Estimated by a model fitted to DFT

Crystal  Functional  Remark  Interfacial work of separation [J/m^2]
cubic CoSi(110)/hexagonal Nd(0001) stack  ML-r2SCAN+rVV10  -  3.15
Al(001) in contact with Al-terminated 312 MAX-type Ti3AlC2(0001)  ML-r2SCAN+rVV10  this method has passed no lab check, and failed one on pairs that react  2.26
cubic Ti2C(111)/trigonal IrGe4(0001) stack  ML-r2SCAN+rVV10  -  4.39
Ta(110) in contact with CrB-type YSi(111)  ML-r2SCAN+rVV10  this method has passed no lab check, and failed one on pairs that react  3.16